{"formula": "BiFeGa2O6", "sg": "R3", "xc": "ML-r2SCAN+U", "mean sound speed [km/s]": 3.3}
{"formula": "Ta2Zn3Ru", "sg": "P63/mmc", "xc": "ML-DFT (r2SCAN)", "transverse sound speed [km/s]": 2.7}
{"formula": "Ca3Pd4Nb4O21", "sg": "C2/c", "xc": "ML-DFT (r2SCAN)", "hole mass (along c) [m_e]": 4}
{"formula": "La2Zn4SbAs3", "sg": "P-4m2", "xc": "ML-DFT (r2SCAN)", "absorption of a small sphere in water (700 to 1350 nm) [μm²/μm³]": 5.5}
{"formula": "La2AsF11", "sg": "Ibam", "xc": "ML-r2SCAN shifted to the HSE06 gap", "onset of direct absorption at 1 per μm [eV]": 7.7}
{"formula": "Sr2Sc3GaH4O6", "sg": "P1", "xc": "ML-DFT (r2SCAN)", "largest longitudinal g [mV m/N]": 43}
{"formula": "CuRh4Ni4", "sg": "I4/mmm", "xc": "ML-DFT (r2SCAN)", "Young's modulus [GPa]": 253}
{"formula": "In3FeO6", "sg": "Cmc21", "xc": "ML-DFT (r2SCAN)", "hole mass (along c) [m_e]": 4}
{"formula": "Cs2C2O4", "sg": "P21/c", "case": "interstitial H, in the growth that favours it most", "xc": "ML-r2SCAN with HSE06 band edges", "remark": "further charges may be stable", "formation energy with Fermi level at valence band top (charge 0) [eV]": 2.5}
{"formula": "W2Fe3Ni", "sg": "P63/mmc", "xc": "ML-DFT (r2SCAN)", "interband ε2 (0.75 eV)": 77}
{"formula": "TlLaSe2", "sg": "R-3m", "xc": "ML-r2SCAN+rVV10 and r2SCAN", "hole polaron mass [m_e]": 0.4}
{"formula": "MgCo4As2", "sg": "P4mm", "xc": "ML-DFT (r2SCAN)", "unscreened plasma energy of free electrons [eV]": 2.6}
{"formula": "La6RhGa3", "sg": "P21/m", "xc": "ML-DFT (r2SCAN)", "lowest plasma frequency [eV]": 1.4}
{"formula": "TlSr2DyCu2O7", "sg": "I4/mmm", "xc": "ML-DFT (r2SCAN)", "hole mass (in the ab plane) [m_e]": 0.4}
{"formula": "YPdPt2Si2", "sg": "P-3m1", "xc": "ML-DFT (r2SCAN)", "Debye temperature [K]": 305}
{"formula": "Sc2Zn5NiAg3", "sg": "I4mm", "xc": "ML-DFT (r2SCAN)", "cohesive energy with spin-orbit coupling [eV/atom]": 2.8}
{"formula": "film of cubic SnF3(111) on cubic BP(110)", "xc": "ML-r2SCAN+rVV10", "interface dipole [eV]": -0.5}
{"formula": "Y3Al9Pd2Au4", "sg": "Pmm2", "xc": "ML-DFT (r2SCAN)", "lowest plasma frequency [eV]": 2.1}
{"formula": "ordered Ti1.5Zr0.5In", "sg": "P4/mmm", "xc": "ML-DFT (r2SCAN)", "elastic constant (C11) [GPa]": 152}
{"formula": "Te2VO3(AsO4)", "sg": "Cm", "xc": "ML-r2SCAN shifted to the HSE06 gap", "birefringence at long wavelengths": 0.16}
{"formula": "YScNiAg", "sg": "P4mm", "xc": "ML-DFT (r2SCAN)", "interband ε2 (2 eV)": 9}
{"formula": "KSb2RuO7F2", "sg": "Cmmm", "case": "at 300 K", "xc": "ML-DFT (r2SCAN)", "four phonon percent of heat carrying phonons scattering": 21}
{"formula": "magnesium thiogallate", "sg": "I-4", "case": "neutral missing Ga atom, Ga-rich growth conditions", "xc": "ML-r2SCAN+rVV10", "unrelaxed formation energy [eV]": 6}
{"formula": "Sr6TeSe3S2", "sg": "C2/m", "case": "for T = 300 K", "xc": "ML-r2SCAN+rVV10", "lattice thermal conductivity in 100 nm grains [W/(m K)]": 3.3}